Estimates from a network trained on simulations for known or invented materials (not simulated directly)

compound	symmetry	theory	bulk elastic modulus [GPa]
Sn3S4 (tin sulfide)	C2/m, monoclinic	ML-r2SCAN+rVV10	40.1
CdZnS2	Pna21	ML-r2SCAN+rVV10	72
Hf3InCN	P-3m1	ML-DFT (r2SCAN)	170
Cs9In3Sb4S8	Cmc21, orthorhombic	ML-r2SCAN+rVV10	17.1
Ta3Nb2Re	Cmmm	ML-DFT (r2SCAN)	220
CaPd2Si2 (calcium palladium silicide)	I4/mmm, tetragonal	ML-DFT (r2SCAN)	114
RaN2 (radium nitride)	C2/c, monoclinic	ML-DFT-PBEsol	55
CaFeCuSb2 (calcium iron copper antimonide)	P3m1, trigonal	ML-DFT (r2SCAN)	56
Zn3V2Si4O14	C2/c	ML-r2SCAN+U	138
CsCdThPSe2	Cmc21, orthorhombic	ML-r2SCAN+rVV10	31.7
Sr2Dy4Te7O	P-1, triclinic	ML-DFT (r2SCAN)	40.5
VMg2	P-3m1	ML-DFT (r2SCAN)	54
Ca3ZnAg4H5Pd	Cmcm, orthorhombic	ML-DFT (r2SCAN)	64
Hf8Ti7VAg16Ge32	Immm	ML-DFT (r2SCAN)	112
Y-Ti-Co compound YTi4Co5	P4/mmm, tetragonal	ML-r2SCAN+rVV10	140
(NH4)2NaScF6	Fm-3m	ML-DFT (r2SCAN)	44.2
weberite-type Gd3NbO7	C2221, orthorhombic	ML-DFT (r2SCAN)	145
Y5RuAg4	P4/mmm	ML-DFT (r2SCAN)	77
K3V2MoO8	P-3m1	ML-r2SCAN+U+rVV10	69
Y-Ti-In compound Y3Ti2In4	P-6, hexagonal	ML-DFT (r2SCAN)	70
La2Pr2Cu5Sb8	P4mm	ML-DFT (r2SCAN)	73
TiVPbGe (titanium vanadium lead germanide)	P3m1, trigonal	ML-DFT (r2SCAN)	88
Sc2Zr6Se9	Cmc21	ML-DFT (r2SCAN)	95
Hf3Ta2SnB8Bi	P3m1	ML-DFT (r2SCAN)	136